Estimates for ideal, clean interfaces

{"compound": "Fm-3m Al (110) grown on R-3m RbLuSe2 (11-20)", "method": "surrogate r²SCAN+rVV10", "remark": "this method failed a lab check: work of separation", "ideal work of separation (W_sep) [J/m²]": 0.64}
{"compound": "P6_3/mmc WSe2 (0001) grown on P4_2/m La2Pd2O5 (100)", "method": "surrogate r²SCAN+rVV10", "ideal work of separation (W_sep) [J/m²]": 0.4}